Estimated by a model fitted to DFT

| crystal | functional | interfacial work of separation [J m-2] |
|---|---|---|
| tantalum disilicide (10-10) on a tetrairon nitride (110) substrate | estimated r2SCAN+rVV10 | 4.7 |
| R-3m Bi4Se3(0001) on Fd-3m HfMo2(110) | estimated r2SCAN+rVV10 | 2.8 |